These calculated values have been blurred a little, so none is exact.

In this work, the work of separation W_sep for Pm-3m RuAl(110) on P63/mmc Cd(0001) at the approximate r2SCAN+rVV10 level is 2.01 J/m2.
The entry for the boron-hydrogen pair (B_Si–H_i) in zircon-type HfSiO4 records the approximate r2SCAN complex binding energy for B_Si× + H_i• → (B_Si–H_i)• (positive means attraction) as 0.4 eV.
If you need the complex binding energy for S_O× + V_O•• → (S_O–V_O)•• (positive means attraction) for S on O's site next to a vacancy of O in alpha-quartz SiO2 (P3221) (remark: S_O–v_O(+2) has rearranged away from the named sites; S_O–v_O(+2) may not be converged), approximate r2SCAN gives 1.1 eV.
In the approximate HSE06 description of the lanthanum-tin pair (LaHf–SnHf) in monoclinic HfO2 (P21/c) (remark: the host may rearrange around La_Hf–Sn_Hf(+1)), the (+/0) level's depth below the conduction band minimum is 5.50 eV.
Method: approximate r2SCAN; property: upper limit on E_mig for 3D diffusion; structure: V_Al-mediated Mg_Al diffusion in AlN (net charge -4) (remark: The guest and the vacancy have formal charges of one sign, so they may repel, and be kept together only by the definition); value: about 2.93 eV.
For Ar migration by the interstitial mechanism in TiO2 (I41/amd, anatase, charge 0), we find the approximate HSE06 barrier to long-range migration in three dimensions to be about 0.64 eV.
This section concerns the Ru grain boundary on (10-12) with its tightly packed Ru atom replaced by S, whose average segregation energy per defect in approximate r2SCAN (Ansatz, relaxing) is about -2.1 eV.
Approximate r2SCAN puts the ΔE vs. main interface site (Ga site, GaAs atomic layer 8) for Ge in place of Ga or In at the interface of In0.5Ga0.5P on GaAs(001) (1.56×10¹⁴ per cm²) at 0.0 eV.
When the bismuth-carbon pair (BiSi–CSi) in Si is treated with approximate HSE06, the complex binding energy for neutral defects (positive means attraction) is -0.2 eV.
The predicted complex binding energy for C_N× + V_N• → (C_N–V_N)• (positive means attraction) for the carbon-vacancy pair (CN–VN) in h-BN, using approximate PBE0, is 0.2 eV.
Result for Ga on Hf's site in HfZrO4 (Pc, an ordered alloy) (remark: the host may rearrange around Ga_Hf(+1)), approximate HSE06 level, (+/0) level relative to the valence band maximum: about 0.3 eV.
We consider C on N's site next to a vacancy of N in h-BN (P63/mmc) (remark: C_N–v_N(-1) has rearranged away from the named sites; at or just beyond a band edge in HSE06), for which the approximate HSE06 (-/2-) level's depth below the conduction band minimum is 0.26 eV.
In this work, the complex binding energy for neutral defects (positive means attraction) for In on Ga's site next to N on As's site in zinc-blende GaAs (F-43m) at the approximate HSE06 level is 0.48 eV.
Here the complex binding energy for Fermi level at the valence band maximum (positive means attraction) for the chlorine-vacancy pair (ClS–VS) in cubic ZnS is given by approximate HSE06 as -0.96 eV.
Based on approximate HSE06, the partition energy E_part (in In0.25Ga0.75As − in GaAs) for interstitial Cu at the In0.25Ga0.75As/GaAs(001) interface (1.56·10¹⁴ at./cm²) is estimated at -0.18 eV.
Applied to the aluminum nitride (000-1)–Hf5Sn3 interface (remark: this method failed its lab check), approximate r2SCAN with HSE06 band edges gives the electron injection barrier as 2.23 eV.
